# Learned estimates of DFT results for possibly hypothetical materials (not first-principles results)

Pmc21 InGaN2(100) [wurtzite (11-20)] on Cmcm Sr2Ta2O7(010)
functional: ML-r2SCAN+rVV10
remark: this method failed a lab check
ideal work of separation: 1.04 J m-2